{"compound": "Cd₂BiBr", "space_group": "Pna2₁", "method": "ML-r2SCAN+rVV10", "average electron effective mass [m_0]": 0.118}
{"compound": "Ba2MgP2", "space_group": "Cmc21", "system": "(100) surface, from the bulk band edges", "method": "ML-r2SCAN+rVV10", "VBM depth below vacuum [eV]": 3.58}
{"compound": "BaSr3F8", "space_group": "Pm-3m", "method": "ML-r2SCAN meta-GGA", "average electron effective mass [m_0]": 0.55}
{"compound": "Mg₂Ag₂₁Pd₁₂Au", "space_group": "C2/m", "method": "ML-r2SCAN meta-GGA", "bulk modulus B0 [GPa]": 125}
{"compound": "amorphous W53Nb21La19Y7 oxide", "method": "ML-r2SCAN+rVV10", "remark": "a learned potential made the glass", "tensile modulus [GPa]": 44.8}
{"compound": "AlAu in contact with SiO₂", "method": "ML-r2SCAN meta-GGA", "remark": "a learned potential made the glass", "unrelaxed interfacial separation energy per unit area [J/m^2]": 0.65}
{"compound": "TiO₂(100) (P4₂/mnm) on a hexagonal MoSe₂(0001) substrate", "method": "ML-r2SCAN+rVV10", "remark": "this method failed a lab check", "W_sep [J/m^2]": 0.28}
{"compound": "TlCrIr₃S₅(0001) surface", "space_group": "R3̄m", "method": "ML-r2SCAN+rVV10", "γ_surf [J/m^2]": 0.36}
{"compound": "BiCu2SbS4", "space_group": "P3m1", "system": "(0001) surface, from the bulk band edges", "method": "ML-HSE06 hybrid DFT", "VBM depth below vacuum [eV]": 5.29}
{"compound": "Zn2Sn2AsP3", "space_group": "C2", "method": "ML-r2SCAN meta-GGA", "static relative permittivity": 13.4}
{"compound": "NaNbO₃/KNb₀.₂₅Ta₀.₇₅O₃ heterojunction on a (001) GdScO₃ substrate", "method": "an ML model of a dielectric-dependent hybrid + SOC", "remark": "this method failed a lab check", "conduction band offset (second layer relative to the first layer) [eV]": 0.11}
{"compound": "Cs4CaPd3F12", "space_group": "C2", "method": "ML-r2SCAN+U", "average electron effective mass [m_0]": 13.1}
{"compound": "ThRh2", "space_group": "P63/mmc", "method": "ML-PBEsol + SOC", "bulk resistivity at room temperature [μΩ·cm]": 60}
{"compound": "HfTi2O3", "space_group": "P-62m", "method": "ML-HSE06 hybrid DFT", "estimated energy band gap [eV]": 0.00}
{"compound": "Ir₃ZnGa₂(103) surface", "space_group": "P4/mmm", "method": "ML-RPBE", "adsorption energy of CO calculated with the RPBE functional [eV]": -2.02}
{"compound": "Hg₀.₅Cd₀.₅S₀.₆₂₅Se₀.₃₁₂₅Te₀.₀₆₂₅/InP₀.₇₅As₀.₂₅ heterojunction on a (001) InAs substrate", "method": "ML-HSE06 + SOC", "remark": "this method failed a lab check", "valence band offset (first layer relative to the second layer) [eV]": -0.31}
{"compound": "amorphous Si55Ba29B16 oxynitride with 55% N", "method": "ML-r2SCAN+rVV10", "remark": "a learned potential made the glass", "density [g/cm3]": 3.69}
{"compound": "LiZn₂ScSe₄(0001) surface", "space_group": "P3̄m1", "method": "ML-r2SCAN+rVV10", "γ_surf [J/m^2]": 0.48}
{"compound": "Sr₃Ca₁₃AgGe₃", "space_group": "P4mm", "method": "ML-r2SCAN meta-GGA", "Drude plasma frequency [eV]": 1.78}
{"compound": "PdSeO4", "space_group": "C2/c", "system": "Cl on O's site", "method": "ML-r2SCAN with HSE06 band edges", "remark": "further charges may be stable", "(+/0) level relative to the valence band maximum [eV]": 0.68}
{"compound": "Sr2RhSbO6", "space_group": "I4/m", "system": "N on O's site", "method": "ML-r2SCAN with HSE06 band edges", "remark": "further charges may be stable", "(+/0) level relative to the valence band maximum [eV]": 0.56}
{"compound": "amorphous Ge43S46Se11", "method": "ML-r2SCAN with HSE06's shift", "remark": "a learned potential made the glass; this method failed a lab check", "estimated Tauc optical gap [eV]": 1.45}
{"compound": "AlZn2GaN2O6", "space_group": "R-3m", "system": "neutral N vacancy, N-rich", "method": "ML-r2SCAN meta-GGA", "formation enthalpy [eV]": 1.99}
{"compound": "ZnMgPt₂O₆", "space_group": "Cmmm", "method": "ML-r2SCAN meta-GGA", "mh* [m_0]": 1.66}
{"compound": "Y₃AlSe₇", "space_group": "Cmcm", "method": "ML-HSE06, on the structure from r2SCAN+U+rVV10", "high-frequency dielectric constant ε∞": 7.80}
{"compound": "Sn₃Sb₉Pd₄Pt₈(100) surface", "space_group": "P1", "method": "ML-r2SCAN meta-GGA", "γ_surf [J/m^2]": 0.82}
{"compound": "Co₃AgSb₈(110) surface", "space_group": "P2/m", "method": "ML-RPBE", "adsorption energy of OH calculated with the RPBE functional [eV]": 0.32}
{"compound": "SrTi₀.₅Zr₀.₅O₃/SrHfO₃ heterojunction on a (001) PbTiO₃ substrate", "method": "an ML model of a dielectric-dependent hybrid + SOC", "remark": "this method failed a lab check", "conduction band offset (second layer relative to the first layer) [eV]": 1.47}
{"compound": "amorphous Ta53Nb41La6 oxide", "method": "ML-r2SCAN+rVV10", "remark": "a learned potential made the glass", "density [g/cm3]": 6.03}
{"compound": "SrCa₇Mn₆Co₂O₂₃", "space_group": "P1", "method": "ML-r2SCAN+U", "average electron effective mass [m_0]": 0.78}
{"compound": "Ru₃Tc in contact with ZrO₂, with 4.5 O/nm² at the interface", "method": "ML-r2SCAN meta-GGA", "remark": "a learned potential made the glass", "unrelaxed interfacial separation energy per unit area [J/m^2]": 2.40}
{"compound": "Nb₅Te₄/CdZnTe₂(110) contact", "method": "ML-r2SCAN meta-GGA", "interfacial energy [J/m^2]": 0.49}